Machine-learning estimates, not calculations

1. Co2FeAl(100) [Fm-3m]/CoSn(10-10) [P6/mmm] junction: surrogate r2SCAN+rVV10 work of separation W_sep 3.19 J/m²